Surrogate-model predictions for known or invented materials

ML-PBEsol run on Mn6InSb in Pm-3 finished: calculated density = 8.73 g/cm³
ML-HSE06, of the electrons alone, at long wavelengths run on PrInO3 in Pnma finished: double refraction = 0.037
ML-r2SCAN+rVV10 shifted to the HSE06 gap run on Li12AlH4C19SO in P-1 finished: linear absorption coefficient (direct transitions, 589 nm) = 3.8 per μm
ML-r2SCAN run on Ta6Si3Ni2Ge3Ir4 in P-62m finished: figure of merit ρλ along the optimal transport axis = 20.5 ×10⁻¹⁶ Ω m²
ML-r2SCAN+rVV10 and r2SCAN run on Cs3Ho3Mn3SiSe11 in C2/m finished: binding energy of the electron polaron = 46 meV
ML-r2SCAN run on BaSr2Rh2Al3 in R-3m finished: cohesive energy = 3.93 eV per atom
ML-r2SCAN run on ScPtGa3 in Cmcm finished: cohesive energy = 4.35 eV per atom
ML-r2SCAN run on Au2AgIn in I-4m2 finished: reflectivity at 650 nm = 79.1 %